intermetallic Zr2Ni2La [P4/mbm] by ML-r2SCAN meta-GGA -> plasma frequency 3.21 eV
terbium ruthenium germanide (TbRu2Ge2) [I4/mmm] by ML-r2SCAN meta-GGA -> plasma frequency 4.47 eV
CuFeSiZn [F-43m] by ML-r2SCAN meta-GGA -> plasma frequency 4.23 eV
intermetallic LaIr5Zn7 [Imm2] by ML-r2SCAN meta-GGA -> plasma frequency 3.20 eV
intermetallic NbW2Rh [F-43m] by ML-r2SCAN meta-GGA -> plasma frequency 5.31 eV
intermetallic ScPt4Al3 [R-3m] by ML-r2SCAN meta-GGA -> plasma frequency 5.47 eV
intermetallic Y3NbFe8 [R3m] by ML-r2SCAN meta-GGA -> plasma frequency 2.67 eV
intermetallic Nb12CuNi3Ag2 [P-4m2] by ML-r2SCAN meta-GGA -> plasma frequency 2.71 eV
intermetallic Sc2Co2Au [C2/c] by ML-r2SCAN meta-GGA -> plasma frequency 2.30 eV
yttrium nickel copper nitride (YNi2CuN) [P4/mmm] by ML-r2SCAN meta-GGA -> plasma frequency 3.86 eV
intermetallic SrY3Mg4Zn4 [P3m1] by ML-r2SCAN meta-GGA -> plasma frequency 3.06 eV
hafnium indium boride (Hf5In2B8) [P6/mmm] by ML-r2SCAN meta-GGA -> plasma energy in r2SCAN 3.87 eV
intermetallic Mg2Ti2CuRh3 [P4/mmm] by ML-r2SCAN meta-GGA -> plasma frequency 3.24 eV
AgAsAuNi4P [P-3m1] by ML-r2SCAN meta-GGA -> plasma frequency 4.54 eV
intermetallic Zn7Co4PdRh4 [C2/m] by ML-r2SCAN meta-GGA -> plasma frequency 4.42 eV
La2Y7MgAs3P2S5 [Cmm2] by ML-r2SCAN meta-GGA -> plasma frequency 3.48 eV